Estimated by a model fitted to DFT

At the ML-estimated r2SCAN+rVV10 level, Pb(111) on Zr-ended ZrB2(0001) (aluminium diboride structure) (remark: this method has passed no lab check, and failed one on pairs that react) shows a reversible work per unit area to separate the interface into two free surfaces of 2.6 J/m^2.

According to ML-estimated r2SCAN+rVV10, Sn(101) (I41/amd)/MoB(001) (I41/amd) has a work per unit area to separate the interface into two free surfaces of 2.3 J/m^2.